Properties predicted by machine learning for known or invented materials

Calculations on rhombohedral Hf2GaN (R-3m, rhombohedral) with ML-r2SCAN meta-GGA yield a resistivity times mean free path along best axis of 13.9 ×10⁻¹⁶ Ω m².
Calculations on Y3Co7Zn2 (R-3m) with ML-r2SCAN meta-GGA yield a resistivity times mean free path along best axis of 20.2 ×10⁻¹⁶ Ω m².
Calculations on MgAg4Zn2 (I4/mmm) with ML-r2SCAN meta-GGA yield a resistivity times mean free path along best axis of 10.3 ×10⁻¹⁶ Ω m².
With ML-r2SCAN meta-GGA, we obtain for monoclinic MoPd2 (C2/m, monoclinic) a resistivity times mean free path along best axis of 7.1 ×10⁻¹⁶ Ω m².
Calculations on Ba2In3 (C2/c) with ML-r2SCAN meta-GGA yield a resistivity times mean free path along best axis of 29.0 ×10⁻¹⁶ Ω m².
With ML-r2SCAN meta-GGA, we obtain for Ta2Cr3Ga6Fe6 (R-3m) a resistivity times mean free path along best axis of 23.9 ×10⁻¹⁶ Ω m².
With ML-r2SCAN meta-GGA, we obtain for tetragonal Mg2Rh (I4/mmm, tetragonal) a resistivity times mean free path along best axis of 12.5 ×10⁻¹⁶ Ω m².
Calculations on monoclinic La2FeSi2 (C2/m, monoclinic) with ML-r2SCAN meta-GGA yield a resistivity times mean free path along best axis of 62.5 ×10⁻¹⁶ Ω m².
With ML-r2SCAN meta-GGA, we obtain for Cu3NiPd12W2Au10 (R-3m) a resistivity times mean free path along best axis of 13.4 ×10⁻¹⁶ Ω m².
Calculations on orthorhombic Mg6Rh2Ag (Immm, orthorhombic) with ML-r2SCAN meta-GGA yield a resistivity times mean free path along best axis of 15.9 ×10⁻¹⁶ Ω m².
With ML-r2SCAN meta-GGA, we obtain for orthorhombic WPt (Pmma, orthorhombic) a resistivity times mean free path along best axis of 7.3 ×10⁻¹⁶ Ω m².
With ML-r2SCAN meta-GGA, we obtain for tetragonal Ca2Au4Zn3Sn (P-4m2, tetragonal) a resistivity times mean free path along best axis of 12.2 ×10⁻¹⁶ Ω m².
Calculations on tetragonal ScTiCu4Al2 (P4/mmm, tetragonal) with ML-r2SCAN meta-GGA yield a resistivity times mean free path along best axis of 15.8 ×10⁻¹⁶ Ω m².
With ML-r2SCAN meta-GGA, we obtain for tetragonal Zr2Ti2O5S2 (I4/mmm, tetragonal) a resistivity times mean free path along best axis of 33.6 ×10⁻¹⁶ Ω m².
Calculations on orthorhombic Sc2AgSi3 (Fmmm, orthorhombic) with ML-r2SCAN meta-GGA yield a resistivity times mean free path along best axis of 23.1 ×10⁻¹⁶ Ω m².
With ML-r2SCAN meta-GGA, we obtain for orthorhombic La2Pd4Sn3As (Pbcn, orthorhombic) a resistivity times mean free path along best axis of 13.7 ×10⁻¹⁶ Ω m².
Calculations on monoclinic BaNiAu11 (C2/m, monoclinic) with ML-r2SCAN meta-GGA yield a resistivity times mean free path along best axis of 17.0 ×10⁻¹⁶ Ω m².
With ML-r2SCAN meta-GGA, we obtain for monoclinic LaY3Pd4 (Pm, monoclinic) a resistivity times mean free path along best axis of 15.0 ×10⁻¹⁶ Ω m².
With ML-r2SCAN meta-GGA, we obtain for PdAlGa5 (P4/mmm) a resistivity times mean free path along best axis of 8.2 ×10⁻¹⁶ Ω m².
Calculations on tetragonal Sr5AgSn2 (I4/mmm, tetragonal) with ML-r2SCAN meta-GGA yield a resistivity times mean free path along best axis of 41.5 ×10⁻¹⁶ Ω m².
Calculations on monoclinic ordered Ba2.5Sr0.5Au2 (C2/m, monoclinic) with ML-r2SCAN meta-GGA yield a resistivity times mean free path along best axis of 31.6 ×10⁻¹⁶ Ω m².
With ML-r2SCAN meta-GGA, we obtain for Ti3Pt4Zn2 (C2/m) a resistivity times mean free path along best axis of 15.8 ×10⁻¹⁶ Ω m².
With ML-r2SCAN meta-GGA, we obtain for tetragonal Y2AlSc7 (P-4m2, tetragonal) a resistivity times mean free path along best axis of 24.8 ×10⁻¹⁶ Ω m².
With ML-r2SCAN meta-GGA, we obtain for orthorhombic Sn6Rh5Ag (Immm, orthorhombic) a resistivity times mean free path along best axis of 14.0 ×10⁻¹⁶ Ω m².
Calculations on orthorhombic Ta5Au6In (Immm, orthorhombic) with ML-r2SCAN meta-GGA yield a resistivity times mean free path along best axis of 9.8 ×10⁻¹⁶ Ω m².
With ML-r2SCAN meta-GGA, we obtain for orthorhombic Nb6TiAl (Amm2, orthorhombic) a resistivity times mean free path along best axis of 8.9 ×10⁻¹⁶ Ω m².
With ML-r2SCAN meta-GGA, we obtain for hexagonal La6PtSn2 (P-62m, hexagonal) a resistivity times mean free path along best axis of 25.8 ×10⁻¹⁶ Ω m².
Calculations on Hf5Mn4Ir (P4/mmm) with ML-r2SCAN meta-GGA yield a resistivity times mean free path along best axis of 12.9 ×10⁻¹⁶ Ω m².
With ML-r2SCAN meta-GGA, we obtain for tetragonal PdIr2Zn3 (P4/mmm, tetragonal) a resistivity times mean free path along best axis of 9.2 ×10⁻¹⁶ Ω m².
Calculations on orthorhombic TiPdPt4 (Pmmm, orthorhombic) with ML-r2SCAN meta-GGA yield a resistivity times mean free path along best axis of 7.6 ×10⁻¹⁶ Ω m².
Calculations on orthorhombic Ba2Sr6In (Amm2, orthorhombic) with ML-r2SCAN meta-GGA yield a resistivity times mean free path along best axis of 61.1 ×10⁻¹⁶ Ω m².
With ML-r2SCAN meta-GGA, we obtain for monoclinic Zn4Ga5Al2 (C2/m, monoclinic) a resistivity times mean free path along best axis of 9.1 ×10⁻¹⁶ Ω m².